At the ML-r²SCAN level, Re2BeSi3 (Amm2, No. 38) shows a plasma energy of 2.36 eV.
At the ML-r²SCAN level, a Sr3SnPt8S12(102) slab (P1, No. 1) (from the bulk band edges) shows an ionization potential of 5.12 eV.